Values estimated by a neural network for known or invented materials:

With ML-r2SCAN+rVV10, we obtain for Sn and Se on each other's sites in SnSe [R3m] (charge: 0) a formation energy of a pair of neighbouring anti-site defects of 2.16 eV.
Calculations on a Li atom occupying a Hg lattice site (LiHg) in Hg2SnGeP4 [I-4] with ML-HSE06 (remark: further charges may be stable) yield a (1−/0) thermodynamic transition level above the valence band edge of 0.00 eV.
With ML-HSE06+SOC, we obtain for In0.3125Ga0.6875As0.75Sb0.25/AlAs0.75P0.25 on InP(001) (remark: this method failed a lab check) a band offset CBM(AlAs0.75P0.25) − CBM(In0.3125Ga0.6875As0.75Sb0.25) of 0.33 eV.
Calculations on Sr(GdF4)2 [C2/m] with ML-r2SCAN yield an effective mass of electrons of 29 m_0.
Calculations on interstitial Ge (Ge_i) in Ba2GeS4 [Fddd] with ML-r2SCAN+rVV10 with HSE06 band edges (remark: further charges may be stable) yield a (0/1+) thermodynamic transition level above the valence band edge of 1.77 eV.
Calculations on the Au–Rh antisite pair in MgAuRh [P-62m] (charge: 0) with ML-r2SCAN yield a formation energy of a pair of neighbouring anti-site defects of 0.03 eV.
Calculations on a dilute Si impurity in Ir [Fm-3m] with ML-r2SCAN yield a solution energy relative to the elemental solute of -0.43 eV.
Calculations on Al9PbBi2Sb7Te [R3m] with ML-r2SCAN yield an effective hole mass of 0.43 m_0.
Calculations on amorphous Si43Ti36Y21 oxide with ML-r2SCAN (remark: a learned potential made the glass) yield a ΔEf of -3.15 eV per atom.
Calculations on ZrCu2PdO6 [Pmmn] with ML-r2SCAN yield a static dielectric constant κ of 20.3.
With ML-r2SCAN+rVV10 on a learned potential's paths, we obtain for Vac_Sc migration in ScO3 [Cmcm] (path: the easiest) a diffusion barrier of 1.87 eV.
Calculations on amorphous GaAs (atomic ratio Ga:As = 77:23) with ML-r2SCAN+D3 (remark: a learned potential made the glass) yield a ΔEf of -0.46 eV per atom.
With ML-r2SCAN+rVV10, we obtain for TlAc4Te3 [I4/mmm] a plasma frequency of 3.03 eV.
With ML-r2SCAN+rVV10 with HSE06 band edges, we obtain for Pt(111) on MgTiO3(10−14) (ilmenite structure) a ΦBn of 1.90 eV.
With ML-r2SCAN, we obtain for a dilute Se impurity in Hf [Im-3m] a solution energy relative to the elemental solute of -0.47 eV.
Calculations on Ca (001) on ReB2 (10−10) with ML-r2SCAN+rVV10 (remark: this method failed a lab check) yield a work of separation of 2.75 J m-2.
With ML-r2SCAN+rVV10, we obtain for AgZnGaO3 [Cm] a ΔHf of -1.46 eV per atom.
With ML-r2SCAN+rVV10, we obtain for Ta3TiFe4Si4 [P-31c] an estimated energy gap of 0.00 eV.
Calculations on the BiAlO3/PbSnO3 heterojunction, strained to SrZr0.5Ti0.5O3 (001) with an ML model of a dielectric-dependent hybrid+SOC (remark: this method failed a lab check) yield a band offset CBM(PbSnO3) − CBM(BiAlO3) of 0.49 eV.
Calculations on Na3TaO4 [P2/c] with ML-r2SCAN yield a static dielectric constant κ of 11.3.
Calculations on NaPbSb3O9 [P-1] (for T = 300 K) with ML-r2SCAN yield an isotopically pure lattice thermal conductivity of 2.53 W/(m K).
Calculations on amorphous La54As39Y7 oxynitride with 24% N with an ML model of a learned potential yield a ρ_mass of 5.46 g/cm^3.
Calculations on Sb3Te2Os3S9 [P212121] with ML-r2SCAN+rVV10 yield an estimated energy gap of 0.00 eV.